Surrogate-model predictions for real and hypothetical materials (not calculations).

1. rhodium dioxide/c-BN(110): ML-r2SCAN with HSE06 band edges (remark: this method failed a lab check) ΦBn 4.59 eV
2. La4Rh3 on 6H-SiC(000-1): ML-r2SCAN with HSE06 band edges (remark: this method failed a lab check) ΦBn 1.66 eV
3. strontium/gallium nitride (0001): ML-r2SCAN with HSE06 band edges (remark: this method failed a lab check) ΦBn 0.40 eV
4. VB on AlSb(001): ML-r2SCAN with HSE06 band edges (remark: this method failed a lab check) ΦBn 0.99 eV
5. Pt3Te4 on SiGe(001): ML-r2SCAN with HSE06 band edges (remark: this method failed a lab check) ΦBn 0.82 eV
6. Ca3Au/silicon(110): ML-r2SCAN with HSE06 band edges (remark: this method failed a lab check) ΦBn 0.49 eV
7. Ni5Ga3/silicon(110), with Sb segregated at the interface: ML-r2SCAN with HSE06 band edges (remark: this method failed a lab check) ΦBn 0.35 eV
8. La3Se4 on diamond(111): ML-r2SCAN with HSE06 band edges (remark: this method failed a lab check) ΦBn 3.79 eV
9. ZrGa/zinc oxide (000-1): ML-r2SCAN with HSE06 band edges (remark: this method failed a lab check) ΦBn 0.03 eV
10. Ta2Se/O-terminated diamond(001): ML-r2SCAN with HSE06 band edges (remark: this method failed a lab check) ΦBn 2.84 eV
11. V3Rh/cadmium sulfide (10-10): ML-r2SCAN with HSE06 band edges (remark: this method failed a lab check) ΦBn 0.09 eV
12. Pt2Ge on 6H-SiC(0001): ML-r2SCAN with HSE06 band edges (remark: this method failed a lab check) ΦBn 1.51 eV
13. chromium/silicon(111), with Bi segregated at the interface: ML-r2SCAN with HSE06 band edges (remark: this method failed a lab check) ΦBn 0.35 eV
14. triiron silicide/silicon(001), with Sb segregated at the interface: ML-r2SCAN with HSE06 band edges (remark: this method failed a lab check) ΦBn 0.41 eV
15. BeAu/diamond(110): ML-r2SCAN with HSE06 band edges (remark: this method failed a lab check) ΦBn 4.38 eV
16. RhIn/germanium(111): ML-r2SCAN with HSE06 band edges (remark: this method failed a lab check) ΦBn 0.67 eV